Estimates for ideal, clean interfaces

Compound; Functional; Remark; Work of separation [J m⁻²]
cubic LuS(100)/cubic BaSnO3(100) stack; ML-r²SCAN+rVV10; this method failed a lab check: work of separation; 3.1